Fe2Ni2Ge (R-3m), (10-11) surface by ML-r2SCAN -> vacuum work function 4.4 eV
Sc2MgB3 (P-3m1), (0001) surface by ML-r2SCAN -> vacuum work function 4.1 eV